Machine-learning estimates, not calculations

[estimated r2SCAN+rVV10] TaAs(103) [I4_1md]/Ho(10-10) [P6_3/mmc]: work of separation = 2.98 J/m²
[estimated r2SCAN+rVV10] HfW2(100) [Fd-3m]/LiOH(001) [P4/nmm] (remark: this method failed a lab check: work of separation): work of separation = 1.21 J/m²
[estimated r2SCAN+rVV10] P42/mnm MoO2(100) on C2/m In2Si2O7(010) (remark: this method failed a lab check: work of separation): work of separation = 0.55 J/m²
[estimated r2SCAN+rVV10] ZrGe(110) [Pnma]/AlAs(110) [F-43m] (remark: this method failed a lab check: work of separation): work of separation = 1.44 J/m²
[estimated r2SCAN+rVV10] ScNi2(110) [Fd-3m]/Cu(111) [Fm-3m]: work of separation = 3.76 J/m²
[estimated r2SCAN+rVV10] Ta2B(101) [I4/mcm]/Ag(111) [Fm-3m]: work of separation = 2.73 J/m²
[estimated r2SCAN+rVV10] CoSi2(110) [Fm-3m]/W2B(101) [I4/mcm]: work of separation = 4.45 J/m²
[estimated r2SCAN+rVV10] ThSiO4(100) [I4_1/amd]/CaCrO4(100) [I4_1/amd]: work of separation = 1.46 J/m²
[estimated r2SCAN+rVV10] YVO4(100) [I4_1/amd]/InSe(0001) [P-6m2]: work of separation = 0.28 J/m²
[estimated r2SCAN+rVV10] Pnma Cr3C2(001) on C2/c Ta2O5(110) (remark: this method failed a lab check: work of separation): work of separation = 2.27 J/m²
[estimated r2SCAN+rVV10] ZrO2(210) [Pca2_1]/MgBe2N2(0001) [P-3m1]: work of separation = 1.33 J/m²
[estimated r2SCAN+rVV10] Ta2Se3(10-1) [P2_1/m]/CuGaSe2(101) [I-42d] (remark: this method failed a lab check: work of separation): work of separation = 0.34 J/m²